ML-r²SCAN predicts that the (110) surface of AgCdIn2 (P4/mmm) has a work function Φ of 4.08 eV. ML-r²SCAN predicts that Mg5AlCo2Rh2 (P4/mmm) has a formation energy of -0.24 eV atom⁻¹. ML-r²SCAN+rVV10 predicts that Tl2PbCl8 (C2/m) has an average electron effective mass of 0.73 mₑ. ML-r²SCAN+rVV10 predicts that TaC(100)/single-layer WSi2N4 has an unrelaxed work of adhesion of 0.44 J/m^2. ML-r²SCAN predicts that the (10-11) surface of Ca2Ni3Ru (R-3m) has a work function Φ of 2.52 eV. ML-GGA-PBEsol gives the (110) surface of TiCr2Cu9 (P4/mmm) a work function Φ of 4.55 eV. ML-DD-RSH-CAM gives the point defect Si_Al in Ca3AlP3 (Pnma) (remark: further charges may be stable) a (1+/0) defect level above the top of the valence band of 1.59 eV. ML-HSE06 with spin–orbit coupling predicts that the Ga0.75Al0.25Sb/Hg0.25Zn0.375Cd0.1875Mg0.1875Se heterojunction grown on InP(001) (remark: this method failed a lab check) has a conduction band step from the first layer to the second layer of -0.88 eV. ML-r²SCAN+rVV10 gives the (11-20) surface of CdGa4As4Se (R3m) (from the bulk band edges) an ionisation energy of 5.17 eV. ML-r²SCAN+rVV10 predicts that bilayer Ta2Se3 (remark: this method failed a lab check) has a work of separation W_sep of 0.356 J/m^2. ML-r²SCAN+rVV10 with HSE06 band edges predicts that monoclinic Al2O3(100) grown on cubic Lu2O3(110) has a valence band step from the substrate to the film of -0.56 eV. ML-r²SCAN+rVV10 with HSE06 band edges gives WO3(010) with a Ca(111) overlayer a barrier height Φ_Bn of -0.02 eV. ML-r²SCAN+U predicts that La2Ti2MnPbO9 (P3) has an average electron effective mass of 3.1 mₑ. ML-r²SCAN gives Sr3B2N4 (P2_12_12_1) an ε_∞ of 3.89. ML-r²SCAN predicts that SrMnCuAs2 (I-4m2) has a plasma frequency of 3.03 eV. ML-r²SCAN predicts that amorphous Al42Hf40Zr15Si3 oxynitride with 21% N (remark: a learned potential made the glass) has a total dielectric constant (electronic + ionic) of 16.5. ML-r²SCAN+rVV10 predicts that SnSi2O6 (P4_2/mnm) has a B_0 of 271 GPa. an ML model of a dielectric-dependent hybrid with spin–orbit coupling predicts that the Sr0.5Ba0.5TiO3/SrSnO3 heterojunction grown on NaTa0.5Nb0.5O3(001) (remark: this method failed a lab check) has a conduction band step from the first layer to the second layer of 0.41 eV. ML-r²SCAN gives the (11-23) surface of Ta2CuPd3 (R-3m) a work function Φ of 4.48 eV. ML-r²SCAN gives Sr4La4InNiHg4 (C2/m) a shear modulus of 14.6 GPa. ML-r²SCAN+rVV10 with HSE06 band edges predicts that Sr-terminated SrZrO3(010) with a Sn(100) overlayer has a barrier height Φ_Bn of 1.60 eV. ML-r²SCAN gives Si0.906N0.094:H glass (36 at.% H, 2.160 g/cc) (remark: a learned potential made the glass) a total dielectric constant (electronic + ionic) of 12.1. ML-r²SCAN gives the (10-11) surface of AcMg2 (P6_3/mmc) a γ_surf of 0.81 J/m^2. ML-r²SCAN+rVV10 predicts that indium-arsenic-sulfur glass (54 at.% In, 14 at.% As and 32 at.% S) (remark: a learned potential made the glass) has a Young modulus of 45.8 GPa.